# A fitted model's guesses for materials that may not exist (not simulated directly)

Within ML-r2SCAN, MoSnB₂ in P3m1, #156 is found to have a formation energy of -0.08 eV/atom.
the PdSe₂ monolayer/TiN(100) interface was studied in ML-r2SCAN+rVV10, where its unrelaxed work of separation equals 1.42 J/m².
Within ML-r2SCAN with hybrid band edges, the a-Ga₀.₅Si₀.₅O₁.₀₇N₀.₄₆–WSe₂ monolayer interface (remark: a learned potential made the glass; this method failed a lab check) is found to have an electron barrier of 0.39 eV.
HgB2Se4 in I-4 was studied in ML-r2SCAN+rVV10, where its estimated band gap equals 1.86 eV.